Estimates, from a fitted model

# ML-estimated Debye temperature θ_D [kelvin]
Ga2S2.4Te0.6: 268
Cs0.95In0.05I: 120
Rh₂Ga: 330
PPt: 266
FeYbPO: 333
Pt₀.₉₉Ir₀.₀₁Bi₂: 197
BPt₂Si: 280
EuFe2S3: 268
FeLaN₂: 398
PdRb₂Cl₄: 163
SiWO5: 430
CrCo₂Ge: 400
SeN₀.₁₅O₀.₈₅ (Fm3̄m, no. 225): 191
Li₂SiPt₃: 271
Gd0.06Ho0.94PtMg: 211
NiAuN: 256